Surrogate-model predictions

- NiAs(10-10) [P6_3/mmc]/Hf3Si2(110) [P4/mbm] interface: ML-estimated r²SCAN+rVV10 work of separation (WoS) 4.23 J m⁻²
- P-3m1 PtSe2(0001) on Fddd Sc2Se3(001): ML-estimated r²SCAN+rVV10 (remark: this method failed a lab check: work of separation) work of separation (WoS) 0.36 J m⁻²
- Pmmn Cu3Al(021) on I4/mcm TlInSe2(110): ML-estimated r²SCAN+rVV10 (remark: this method failed a lab check: work of separation) work of separation (WoS) 1.33 J m⁻²
- PdGa(100) [P2_13]/Ru7B3(10-10) [P6_3mc] interface: ML-estimated r²SCAN+rVV10 work of separation (WoS) 3.58 J m⁻²
- Ni2Si(100) [Pnma]/LaRh2(110) [Fd-3m] interface: ML-estimated r²SCAN+rVV10 work of separation (WoS) 3.67 J m⁻²
- Hf(0001) [P6_3/mmc]/TiSb2(101) [I4/mcm] interface: ML-estimated r²SCAN+rVV10 work of separation (WoS) 3.12 J m⁻²
- YZn(110) [Pm-3m]/Nd2O3(01-11) [P-3m1] interface: ML-estimated r²SCAN+rVV10 (remark: this method failed a lab check: work of separation) work of separation (WoS) 1.47 J m⁻²
- Pt3Sn(111)/ZrSi(210) (FeB type): ML-estimated r²SCAN+rVV10 (remark: this method has passed no lab check, and failed one on pairs that react) interfacial cleavage energy 3.4 J m⁻²
- Y2C3(100) [I-43d]/NaYS2(10-14) [R-3m] interface: ML-estimated r²SCAN+rVV10 (remark: this method failed a lab check: work of separation) work of separation (WoS) 1.13 J m⁻²
- Ni3N(11-21) [P6_322]/TiC(100) [Fm-3m] interface: ML-estimated r²SCAN+rVV10 work of separation (WoS) 2.89 J m⁻²
- PdTe2(0001) [P-3m1]/GaN(10-10) [P6_3mc] interface: ML-estimated r²SCAN+rVV10 (remark: this method failed a lab check: work of separation) work of separation (WoS) 0.75 J m⁻²
- Ce(001)/MoO2(−101) (tugarinovite type): ML-estimated r²SCAN+rVV10 (remark: this method has passed no lab check, and failed one on pairs that react) interfacial cleavage energy 3.57 J m⁻²
- F-43m CuI(110) on R-3m RbNdSe2(10-14): ML-estimated r²SCAN+rVV10 work of separation (WoS) 0.4 J m⁻²
- Cu3Au(111)/TaSi2(0001) (C40 type): ML-estimated r²SCAN+rVV10 (remark: this method has passed no lab check, and failed one on pairs that react) interfacial cleavage energy 3.4 J m⁻²
- Zr2Ni(211) [I4/mcm]/TbMg(100) [Pm-3m] interface: ML-estimated r²SCAN+rVV10 work of separation (WoS) 2.75 J m⁻²
- ScNbO4(010) [P2/c]/Ca2Sn(100) [Pnma] interface: ML-estimated r²SCAN+rVV10 work of separation (WoS) 1.19 J m⁻²